Estimated by a model fitted to DFT

When RuAl(110) deposited on InTaO<sub>4</sub>(−111) is calculated with surrogate r2SCAN+rVV10 (remark: this method failed a lab check: a work of adhesion's change between two substrates), the work of separation is 1.72 J/m².
When C2 Ni5Ge3(110) on Pnma NiSi(001) is calculated with surrogate r2SCAN+rVV10, the work of separation is 3.42 J/m².
We ran surrogate r2SCAN+rVV10 on a Bi<sub>3</sub>Se<sub>4</sub>(0001) (R-3m)/Ga<sub>2</sub>O<sub>3</sub>(0001) (R-3c) junction (remark: this method failed a lab check: work of separation) and found that its work of separation is 0.37 J/m².
We ran surrogate r2SCAN+rVV10 on a Hf<sub>5</sub>Ge<sub>3</sub>(0001) (P6<sub>3</sub>/mcm)/ZrTe<sub>2</sub>(0001) (P-3m1) junction and found that its work of separation is 1.62 J/m².
We ran surrogate r2SCAN+rVV10 on P4/mbm Ta3B2(111) on Fm-3m Pt(100) and found that its work of separation is 5.91 J/m².
When F-43m HoNiSb(110) on F-43m CdTe(100) is calculated with surrogate r2SCAN+rVV10, the work of separation is 1.03 J/m².
We ran surrogate r2SCAN+rVV10 on a BAs(110) (F-43m)/MgV<sub>2</sub>O<sub>6</sub>(001) (C2/m) junction and found that its work of separation is 1.31 J/m².
When a Fe<sub>3</sub>Al(111) (Fm-3m)/ErMg(111) (Pm-3m) junction is calculated with surrogate r2SCAN+rVV10, the work of separation is 3.01 J/m².